Machine-learning estimates, not calculations

MgB2(10-11) [P6/mmm] grown on Ta2Ni(110) [I4/mcm] by ML-r²SCAN+rVV10 → work of separation 4.68 J/m²
AlAs(110) [F-43m] grown on BaB2Se6(001) [Cmce] by ML-r²SCAN+rVV10 → work of separation 0.27 J/m²
Ca(001) deposited on ZrSiO4(101) by ML-r²SCAN+rVV10 (remark: this method failed a lab check: a work of adhesion's change between two substrates) → work of separation 1.65 J/m²
Fm-3m Pt(100) on Pnma Co2Si(101) by ML-r²SCAN+rVV10 → work of separation 4.79 J/m²
Cmcm YGe3(001) on Fd-3m Ge(111) by ML-r²SCAN+rVV10 (remark: this method failed a lab check: work of separation) → work of separation 1.98 J/m²
Pm-3m YPt3(100) on P42/mnm ZnSb2O6(100) by ML-r²SCAN+rVV10 (remark: this method failed a lab check: work of separation) → work of separation 2.57 J/m²
Rb2S(110) [Fm-3m] grown on Bi2Al4O9(010) [Pbam] by ML-r²SCAN+rVV10 → work of separation 0.74 J/m²
BN(100) [F-43m] grown on RbAu(100) [Pm-3m] by ML-r²SCAN+rVV10 → work of separation 0.99 J/m²